1. Sc₆Si [C2/m], neutral Sc vacancy defect, Sc-rich: ML-r2SCAN meta-GGA energy of formation 1.5 eV
2. Pm-3m BaSnO3(100) on Fm-3m Cu(111): ML-r2SCAN+rVV10 (remark: this method failed a lab check) work of separation 1.7 J/m2
3. P-4m2 Ga2AsP(001) [zincblende (100)] on I-42d CuGaS2(101): ML-r2SCAN+rVV10 with HSE06 band edges VBM of Ga₂AsP relative to CuGaS₂ 0.6 eV
4. Ta₀.₆₉Bi₀.₃₁O₂.₁₉ glass: ML-r2SCAN+rVV10 (remark: a learned potential made the glass) density (d) 8.1 g/cc
5. Sb2TeSe2 [I-42m]: ML-r2SCAN and r2SCAN+rVV10 low-frequency dielectric constant 187
6. NpLi₅Sb₄ [Iba2]: ML-r2SCAN meta-GGA predicted bandgap 0.0 eV
7. SnAuTe₄ [P2/m], (111̄) face: ML-DFT (PBEsol) electron work function 4.9 eV
8. SrZrO3/Ba0.5Sr0.5TiO3 on Ba0.5Pb0.5Ti0.25Ge0.75O3(001): an ML model of a dielectric-dependent hybrid + SOC (remark: this method failed a lab check) CBM of Ba₀.₅Sr₀.₅TiO₃ relative to SrZrO₃ -1.8 eV
9. ordered NaGa₀.₅In₀.₅ [P4/mmm], (102) face: ML-RPBE hydrogen adsorption energy calculated with the RPBE functional 0.0 eV
10. Zn0.375Cd0.625Se/Al0.25Ga0.75As0.6875Sb0.3125 on GaP0.8125Sb0.1875(001): ML-HSE06 + SOC (remark: this method failed a lab check) CBM of Al₀.₂₅Ga₀.₇₅As₀.₆₈₇₅Sb₀.₃₁₂₅ relative to Zn₀.₃₇₅Cd₀.₆₂₅Se 0.7 eV
11. SnIr₄Mg₃ [I4/mmm]: ML-r2SCAN meta-GGA predicted bandgap 0.0 eV
12. TiGa₁₂B₆Mo₉Ru₃ [C2/m]: ML-r2SCAN meta-GGA shear modulus μ 111 GPa